Y<sub>2</sub>ScTa<sub>2</sub>Ni<sub>4</sub>Sn<sub>3</sub> [Pmn2<sub>1</sub>]
functional: ML-r2SCAN
remark: without LO-TO splitting
highest Γ-point phonon frequency: 261 cm-1

CdSn<sub>2</sub>F<sub>6</sub>·6H<sub>2</sub>O [P-1]
functional: ML-r2SCAN+rVV10
remark: without LO-TO splitting
highest Γ-point phonon frequency: 3649 cm-1

Na<sub>2</sub>Si<sub>3</sub>C<sub>5</sub> [P4<sub>2</sub>/mnm]
functional: ML-r2SCAN
remark: without LO-TO splitting
highest Γ-point phonon frequency: 1347 cm-1

Mg<sub>2</sub>Al<sub>2</sub>Se<sub>5</sub> [C2]
functional: ML-r2SCAN
remark: without LO-TO splitting
highest Γ-point phonon frequency: 410 cm-1

Sr<sub>2</sub>YGaS<sub>5</sub> [Cmc2<sub>1</sub>]
functional: ML-r2SCAN
remark: without LO-TO splitting
highest Γ-point phonon frequency: 391 cm-1

Li<sub>2</sub>B<sub>2</sub>Se<sub>3</sub>S [Pmn2<sub>1</sub>]
functional: ML-HSEsol
remark: without LO-TO splitting
highest Γ-point phonon frequency: 710 cm-1

Yb2OsH6 [Fm-3m]
functional: ML-r2SCAN+rVV10
remark: without LO-TO splitting
highest Γ-point phonon frequency: 1945 cm-1

lanthanum oxyhydroxide [P2<sub>1</sub>/m]
functional: ML-HSE06
remark: without LO-TO splitting
highest Γ-point phonon frequency: 3703 cm-1

Ca<sub>3</sub>Nb<sub>2</sub>O<sub>8</sub> [C2/c]
functional: ML-r2SCAN
remark: without LO-TO splitting
highest Γ-point phonon frequency: 809 cm-1

C10H10BeN6O6 [P-1]
functional: ML-r2SCAN+rVV10
remark: without LO-TO splitting
highest Γ-point phonon frequency: 3404 cm-1

SrNiBaF6 [P-31c]
functional: ML-r2SCAN+U
remark: without LO-TO splitting
highest Γ-point phonon frequency: 455 cm-1

CuYCaSeS₂ [Cmcm]
functional: ML-r2SCAN+rVV10
remark: without LO-TO splitting
highest Γ-point phonon frequency: 291 cm-1

Y<sub>4</sub>MgMn<sub>3</sub>Se<sub>12</sub> [P-1]
functional: ML-r2SCAN+U
remark: without LO-TO splitting
highest Γ-point phonon frequency: 260 cm-1

Cs<sub>4</sub>Rb<sub>8</sub>Mg<sub>3</sub>O<sub>9</sub> [Ama2]
functional: ML-r2SCAN
remark: without LO-TO splitting
highest Γ-point phonon frequency: 573 cm-1

LiBaAsO4 [P31c]
functional: ML-r2SCAN
remark: without LO-TO splitting
highest Γ-point phonon frequency: 879 cm-1

CrAs2Br2O7 [Cc]
functional: ML-r2SCAN+rVV10
remark: without LO-TO splitting
highest Γ-point phonon frequency: 923 cm-1

HfIn<sub>2</sub>Cu<sub>9</sub> [P6<sub>3</sub>/mmc]
functional: ML-r2SCAN
remark: without LO-TO splitting
highest Γ-point phonon frequency: 268 cm-1

Y<sub>2</sub>TiVO<sub>6</sub> [P2<sub>1</sub>/c]
functional: ML-r2SCAN+U
remark: without LO-TO splitting
highest Γ-point phonon frequency: 659 cm-1

Rb<sub>3</sub>Cd<sub>4</sub>GaI<sub>10</sub>Cl<sub>3</sub> [Pm]
functional: ML-r2SCAN+rVV10
remark: without LO-TO splitting
highest Γ-point phonon frequency: 273 cm-1

lanthanum arsenate [P6<sub>2</sub>22]
functional: ML-r2SCAN
remark: without LO-TO splitting
highest Γ-point phonon frequency: 893 cm-1

Ge<sub>5</sub>As<sub>4</sub> [P6<sub>3</sub>/mcm]
functional: ML-r2SCAN
remark: without LO-TO splitting
highest Γ-point phonon frequency: 276 cm-1

AgCd<sub>2</sub>AlO<sub>4</sub> [I-42m]
functional: ML-r2SCAN
remark: without LO-TO splitting
highest Γ-point phonon frequency: 727 cm-1

ZnSiSb<sub>2</sub> [I-42d]
functional: ML-r2SCAN+rVV10
remark: without LO-TO splitting
highest Γ-point phonon frequency: 353 cm-1

magnesium chloride diammoniate [Pnma]
functional: ML-r2SCAN+rVV10
remark: without LO-TO splitting
highest Γ-point phonon frequency: 3655 cm-1